compound & space group & theory & result \\
\hline
hexagonal Hf$_3$Zr$_6$Al$_9$Ni$_2$Ge$_6$Pt & #189 & ML-r2SCAN meta-GGA & Drude plasma frequency 2.61 eV \\
hexagonal Zr$_2$C & #194 & ML-r2SCAN meta-GGA & Drude plasma frequency 2.71 eV \\
cubic Ti$_3$Rh$_4$Au & #225 & ML-r2SCAN meta-GGA & Drude plasma frequency 3.30 eV \\
MgZn2-type SmRe$_2$ & - & ML-r2SCAN meta-GGA & Drude plasma frequency 3.81 eV \\
Hf9Co7Ni6Au14 & R-3m & ML-r2SCAN meta-GGA & Drude plasma frequency 2.35 eV \\
Y2Ni2Pd & P4/mbm & ML-r2SCAN meta-GGA & Drude plasma frequency 3.72 eV \\
tetragonal ScIr$_4$ZnGa$_2$ & #123 & ML-r2SCAN meta-GGA & Drude plasma frequency 4.77 eV \\
rhombohedral Sr$_2$Fe$_3$Au & #166 & ML-r2SCAN meta-GGA & Drude plasma frequency 2.82 eV \\
rhombohedral BaCaCuMg & #160 & ML-r2SCAN+rVV10 & Drude plasma frequency 3.34 eV \\
triclinic AcIn$_2$Ag$_6$Sn$_4$ & #2 & ML-r2SCAN meta-GGA & Drude plasma frequency 4.05 eV \\
triclinic Y$_3$HfW$_4$N$_8$ & #1 & ML-r2SCAN, from the Fermi surface & mean plasma energy ħω_p 1.97 eV \\
monoclinic Ba$_3$Ag$_2$Ge$_2$ & #12 & ML-r2SCAN meta-GGA & Drude plasma frequency 2.17 eV \\
ScAl2Ni3Sn3Au12 & P-42m & ML-r2SCAN meta-GGA & Drude plasma frequency 4.42 eV \\
orthorhombic Sr$_4$Ca$_2$Zn$_2$N$_3$ & #63 & ML-r2SCAN+rVV10 & Drude plasma frequency 2.07 eV \\
orthorhombic CsCeCoS$_3$ & #63 & ML-r2SCAN+rVV10 & Drude plasma frequency 0.72 eV \\
tetragonal PuTa$_3$Co$_2$W$_9$O$_6$ & #123 & ML-r2SCAN meta-GGA & Drude plasma frequency 2.80 eV \\
rhombohedral Sr$_2$PdCu$_6$Si & #166 & ML-r2SCAN meta-GGA & Drude plasma frequency 3.71 eV \\
monoclinic Sc$_{18}$In$_5$Te$_3$P$_9$S$_{12}$ & #12 & ML-r2SCAN meta-GGA & Drude plasma frequency 1.71 eV \\
hexagonal Zr$_6$AlSn & #187 & ML-r2SCAN meta-GGA & Drude plasma frequency 2.60 eV \\
LaMg2Rh2 & I4/mmm & ML-r2SCAN meta-GGA & Drude plasma frequency 4.10 eV \\
tetragonal Pr$_2$Mn$_3$CoGa$_4$ & #115 & ML-r2SCAN, from the Fermi surface & mean plasma energy ħω_p 1.94 eV \\
trigonal AlF & #156 & ML-r2SCAN+U+rVV10 & Drude plasma frequency 2.33 eV \\
rhombohedral Sr$_{12}$YAl$_3$Pd$_8$Au$_9$ & #166 & ML-r2SCAN meta-GGA & Drude plasma frequency 2.64 eV \\
monoclinic Fe$_3$La$_4$As$_4$ & #6 & ML-r2SCAN meta-GGA & Drude plasma frequency 0.86 eV \\